Calculated results with some random noise added

{"formula": "HfO2", "sg": "Pca21", "case": "F-on-O substitution as a nearest neighbour of a vacant O site", "xc": "approximate HSE06", "energy of the -1/-3 transition above the valence band top [eV]": 5.37}